Q: What does ML-r2SCAN meta-GGA give for CuMo/amorphous SiO2 (remark: a learned potential made the glass)?
A: The unrelaxed work of separation is 0.72 J/m².

Task: estimate the ML-r2SCAN meta-GGA result for Y3Sn/amorphous HfO2 (remark: a learned potential made the glass).
Answer: unrelaxed work of separation 3.40 J/m²

Q: What does ML-r2SCAN meta-GGA give for TaZr/amorphous ZrO2, interfacial oxygen 4.5 nm⁻² (remark: a learned potential made the glass)?
A: The unrelaxed work of separation is 3.68 J/m².

Q: What does ML-r2SCAN meta-GGA give for crystalline Ta3YN4/amorphous ZrO2, interfacial oxygen 7 nm⁻² (remark: a learned potential made the glass)?
A: The unrelaxed work of separation is 4.35 J/m².